| Compound | Symmetry | Theory | Remark | Result |
|---|---|---|---|---|
| interface between Bi (0001) and LiYF$_4$ (112) | - | ML-r²SCAN+rVV10 with HSE06 band edges | - | n-type Schottky barrier 4.07 eV |
| stack of two ZrTiTe$_4$ monolayers | - | ML-r²SCAN+rVV10 | this method failed a lab check | interfacial work of separation 0.343 J/m^2 |
| melt-quenched amorphous Sc$_{0.58}$Si$_{0.42}$O$_{1.58}$N$_{0.08}$ | - | ML-r²SCAN | a learned potential made the glass | formation energy -3.23 eV atom⁻¹ |
| Sr$_4$TiTa$_3$O$_{12}$ | Cmmm | ML-r²SCAN+U | - | predicted E$_g$ 0.00 eV |
| Pt$_3$W$_8$ | C2/m | ML-r²SCAN | - | modulus of rigidity (G) 144 GPa |
| Te$_2$O | P-3m1 | ML-HSE06 | - | predicted E$_g$ 0.06 eV |
| ScMnCoSi$_2$ | P4/nmm | ML-r²SCAN | - | bulk modulus B$_0$ 136 GPa |
| interface of In$_{0.9375}$Ga$_{0.0625}$As with In$_{0.1875}$Al$_{0.8125}$As$_{0.5625}$Sb$_{0.4375}$, pseudomorphic on GaAs$_{0.125}$Sb$_{0.875}$(001) | - | ML-HSE06+SOC | this method failed a lab check | conduction-band edge of In$_{0.1875}$Al$_{0.8125}$As$_{0.5625}$Sb$_{0.4375}$ above that of In$_{0.9375}$Ga$_{0.0625}$As 1.18 eV |